Approximate values: calculated results with some random noise added.

Result for a Nb(100) contact to 1L MoTe₂ (remark: the sheet didn't stay whole), approximate r²SCAN+rVV10 level, energy per unit area to separate the interface into unrelaxed slabs: about 1.60 J/m^2.
When an As(01-12) contact to 1L MoSe₂ is treated with approximate r²SCAN+rVV10, the energy per unit area to separate the interface into unrelaxed slabs is 0.18 J/m^2.
[approximate r²SCAN+rVV10] The energy per unit area to separate the interface into unrelaxed slabs for a VTe₂ contact to 1L ZrSe₃ is 0.36 J/m^2.
In the approximate r²SCAN+rVV10 description of a Zr(0001) contact to 1L WS₂, the energy per unit area to separate the interface into unrelaxed slabs is about 2.86 J/m^2.
Applied to a Ti(10-11) contact to 1L PtTe₂ (remark: the sheet didn't stay whole), approximate r²SCAN+rVV10 gives the energy per unit area to separate the interface into unrelaxed slabs as about 2.90 J/m^2.
The entry for a NiSc/amorphous HfO₂ stack (remark: a learned potential made the glass) records the approximate r²SCAN work per unit area to separate the interface without relaxation as about 3.93 J/m^2.
Modelling a Cr₃Mg/amorphous HfO₂ stack (remark: a learned potential made the glass) with approximate r²SCAN, one finds that the work per unit area to separate the interface without relaxation is 1.64 J/m^2.
The energy per unit area to separate the interface into unrelaxed slabs obtained with approximate r²SCAN+rVV10 for a Co(10-10) contact to 1L ZrS₂ is 1.59 J/m^2.
With approximate r²SCAN, the work per unit area to separate the interface without relaxation for an In₃Zr/amorphous Al₂O₃ stack (remark: a learned potential made the glass) is 0.2 J/m^2.
This section concerns a Zn(0001) contact to 1L PtS₂, whose energy per unit area to separate the interface into unrelaxed slabs in approximate r²SCAN+rVV10 is about 1.21 J/m^2.
